Machine-learning estimates, not calculations

CaFe2O4-type SrY₂O₄(001) deposited on cubic C(110) | ML-r²SCAN+rVV10 | work of separation: 1.6 J m⁻²
Pm-3m ZrRu(100) on Fm-3m Na2S(111) | ML-r²SCAN+rVV10 (remark: this method failed a lab check: work of separation) | work of separation: 1 J m⁻²
tetragonal Fe₂B(001) deposited on hexagonal Hf(101̄0) | ML-r²SCAN+rVV10 | work of separation: 4.4 J m⁻²
hexagonal BN(0001) deposited on cubic Na₂Se(110) | ML-r²SCAN+rVV10 | work of separation: 0.2 J m⁻²
tetragonal CoPt(100) deposited on hexagonal GaN(101̄0) | ML-r²SCAN+rVV10 (remark: this method failed a lab check: work of separation) | work of separation: 2.1 J m⁻²
Fm-3m Co2MnSi(110) on Fm-3m VN(100) | ML-r²SCAN+rVV10 | work of separation: 2.4 J m⁻²
tetragonal AgIn₅Se₈(001) deposited on cubic PbTiO₃(110) | ML-r²SCAN+rVV10 | work of separation: 0.6 J m⁻²
tetragonal Ni₂B(110) deposited on hexagonal Ta₂GaC(0001) | ML-r²SCAN+rVV10 | work of separation: 5.3 J m⁻²
hexagonal AlB₂(101̄2) deposited on orthorhombic Cs₂P₃(001) | ML-r²SCAN+rVV10 (remark: this method failed a lab check: work of separation) | work of separation: 0.4 J m⁻²
tetragonal Bi₂O₂Se(101) deposited on rhombohedral Bi₂Te₂S(0001) | ML-r²SCAN+rVV10 | work of separation: 0.3 J m⁻²
cubic ScAuSn(100) deposited on monoclinic CuNbO₃(110) | ML-r²SCAN+rVV10 | work of separation: 1.5 J m⁻²
orthorhombic Bi₂SiO₅(110) deposited on tetragonal SrHCl(001) | ML-r²SCAN+rVV10 | work of separation: 0.2 J m⁻²